Approximate values: calculated results with some random noise added.

Method: approximate HSE06; property: transition level ε(3+/+) measured down from the CBM; structure: V_O–H_i in zircon (ZrSiO4) (remark: the atom fills the vacancy); value: 3.64 eV.
Density functional theory with approximate HSE06 puts the transition level ε(3+/+) measured down from the CBM for P_Si–V_O in HfSiO4 (I4_1/amd, tetragonal) at 4.55 eV.
System: Fe_Ga–N_O in beta-Ga2O3 (remark: the host may rearrange around Fe_Ga–N_O(+4); Fe_Ga–N_O(+4) may not be converged; Fe_Ga–N_O(+2) has rearranged away from the named sites; the host may rearrange around Fe_Ga–N_O(+2)); functional: approximate HSE06; transition level ε(4+/2+) measured down from the CBM: 3.47 eV.
The approximate HSE06 data give the transition level ε(−/2−) measured down from the CBM for N_B–H_i in h-BN (remark: the host may rearrange around N_B–H_i(-1)) as about 1.22 eV.
The approximate HSE06 transition level ε(+/0) measured down from the CBM for Mg on Hf's site next to Mg on Hf's site in monoclinic HfO2 (P21/c) (remark: the host may rearrange around Mg_Hf–Mg_Hf(+1); a lower state of Mg_Hf–Mg_Hf(+1) may be missing; the host may rearrange around Mg_Hf–Mg_Hf(0)) is 5.51 eV.
The approximate HSE06 functional places the transition level ε(2−/3−) measured down from the CBM for P_S–V_Mo in 2H-MoS2 (P6_3/mmc, hexagonal) (remark: P_S–v_Mo(-3) may not be converged; P_S–v_Mo can rearrange into a lower defect) at about 0.57 eV.
Applied to La_Hf–Si_Hf in monoclinic HfO2 (P2_1/c, monoclinic), approximate HSE06 gives the transition level ε(0/−) measured down from the CBM as 4.2 eV.
We report the approximate HSE06 transition level ε(0/−) measured down from the CBM for Al_Ga–N_O in InGaZnO4 (P2/m, monoclinic, ordered arrangement of the alloy atoms) as 0.5 eV.
For the transition level ε(+/−) measured down from the CBM for C_Si–F_i in zinc-blende Si0.5Ge0.5 (F-43m, cubic, ordered arrangement of the alloy atoms) (remark: C_Si–F_i(+1) can rearrange into a lower defect; C_Si–F_i(-1) can rearrange into a lower defect), the approximate HSE06 value is 0.64 eV.
Using approximate HSE06, we find that the transition level ε(0/−) measured down from the CBM for V_Sb–H_i in zinc-blende GaSb (F-43m, cubic) (remark: v_Sb–H_i(-1) can rearrange into a lower defect; v_Sb–H_i can rearrange into a lower defect) is 0.53 eV.
The transition level ε(−/2−) measured down from the CBM that approximate HSE06 assigns to Be on B's site next to Be on B's site in h-BN (P63/mmc) is about 3.46 eV.
The approximate HSE06 value of the transition level ε(+/0) measured down from the CBM for Ge_Al–V_O in corundum (Al2O3) (remark: Ge_Al–v_O can rearrange into a lower defect) is 2.79 eV.
Density functional theory with approximate HSE06 puts the transition level ε(−/3−) measured down from the CBM for F_O–Mg_Hf in o-HfO2 (Pca2_1, orthorhombic) at about 0.20 eV.
For the transition level ε(2−/3−) measured down from the CBM of B_Mg–Ga_Mg in MgO (Fm-3m, cubic) (remark: B_Mg–Ga_Mg(-2) has rearranged away from the named sites; B_Mg–Ga_Mg(-3) has rearranged away from the named sites; the host may rearrange around B_Mg–Ga_Mg(-3); some electrons of B_Mg–Ga_Mg(-3) may be the host's own), approximate HSE06 yields 0.69 eV.
The approximate HSE06 prediction for the transition level ε(2+/0) measured down from the CBM of La_Hf–La_Hf in ordered Hf0.5Zr0.5O2 (Pc, monoclinic, ordered arrangement of the alloy atoms) (remark: the host may rearrange around La_Hf–La_Hf(+2); the host may rearrange around La_Hf–La_Hf(0); La_Hf–La_Hf can rearrange into a lower defect) is 5.33 eV.
The transition level ε(4+/2+) measured down from the CBM for N_O–V_La in A-type La2O3 (remark: N_O–v_La(+4) may not be converged), according to approximate HSE06, is 4.4 eV.
Result for C_N–C_N in sinoite (Si2N2O), approximate HSE06 level, transition level ε(−/2−) measured down from the CBM: 3.16 eV.
